Estimates for ideal, clean interfaces

Within surrogate r²SCAN+rVV10, tetragonal titanium trialuminide (001) deposited on monoclinic copper germanium selenide (010) (remark: this method failed a lab check: work of separation) is found to have an ideal work of separation (W_sep) of 2.11 J/m2.
Within surrogate r²SCAN+rVV10, rosiaite-type lead metaantimonate (101̄1) deposited on anosovite-type tantalum(V) nitride (001) is found to have an ideal work of separation (W_sep) of 2.27 J/m2.
Within surrogate r²SCAN+rVV10, the gallium(010)/lithium oxide (111) (antifluorite structure) interface (remark: this method failed a lab check: a work of adhesion's change between two substrates) is found to have a separation work of 0.52 J/m2.
cubic tantalum carbide (100) deposited on matlockite-type lead fluorobromide (001) was studied in surrogate r²SCAN+rVV10 (remark: this method failed a lab check: work of separation), where its ideal work of separation (W_sep) equals 0.52 J/m2.
Within surrogate r²SCAN+rVV10, cubic SrTl(110) deposited on orthorhombic Nb₅B₆(010) is found to have an ideal work of separation (W_sep) of 2.44 J/m2.
Within surrogate r²SCAN+rVV10, cubic lanthanum(111) deposited on body-centered cubic vanadium(110) is found to have an ideal work of separation (W_sep) of 2.96 J/m2.
Within surrogate r²SCAN+rVV10, cubic LaRu₂(111) deposited on cubic calcium sulfide (100) (remark: this method failed a lab check: work of separation) is found to have an ideal work of separation (W_sep) of 1 J/m2.
Within surrogate r²SCAN+rVV10, hexagonal Pm(0001) deposited on orthorhombic Rb₂PtS₂(011) (remark: this method failed a lab check: work of separation) is found to have an ideal work of separation (W_sep) of 1.15 J/m2.
scheelite-type CaZnF₄(101) deposited on M-GdNbO₄(110) was studied in surrogate r²SCAN+rVV10, where its ideal work of separation (W_sep) equals 1.91 J/m2.
Within surrogate r²SCAN+rVV10, antifluorite diiridium phosphide (111) deposited on cubic V₃Ge(100) is found to have an ideal work of separation (W_sep) of 4.65 J/m2.
Pm-3m NbIr3(110) on I4/mmm In(101) was studied in surrogate r²SCAN+rVV10, where its ideal work of separation (W_sep) equals 3.62 J/m2.
layered perovskite Ca₃Ti₂O₇(100) deposited on tetragonal strontium orthotitanate (001) was studied in surrogate r²SCAN+rVV10, where its ideal work of separation (W_sep) equals 1.85 J/m2.